Surrogate-model predictions

Calculations on Rh2P(100) with a Cu(111) overlayer with ML-predicted r2SCAN+rVV10 yield a separation work of 3.75 J/m².
With ML-predicted r2SCAN+rVV10, we obtain for hexagonal CdS(11-20) with a hexagonal La(0001) overlayer (remark: this method failed a lab check: work of separation) a separation work of 1.95 J/m².
With ML-predicted r2SCAN+rVV10, we obtain for Be(0001) with a ScRh3(100) overlayer a separation work of 4.89 J/m².
Calculations on Zr2Ni(110) with an YAg(111) overlayer with ML-predicted r2SCAN+rVV10 yield a separation work of 3.23 J/m².
Calculations on ScGe2(001) with a TaB(010) overlayer with ML-predicted r2SCAN+rVV10 yield a separation work of 4.35 J/m².
With ML-predicted r2SCAN+rVV10, we obtain for Nb3B4(001) with an IrGe4(10-11) overlayer a separation work of 3.57 J/m².
With ML-predicted r2SCAN+rVV10, we obtain for In(101) with a TaTe2(20-1) overlayer a separation work of 0.59 J/m².
Calculations on the corundum-type Al2O3(0001)/Al3Sc(111) interface with ML-predicted r2SCAN+rVV10 (remark: this method failed a lab check: a work of adhesion's change between two substrates) yield an ideal work of separation (W_sep) of 1.15 J/m².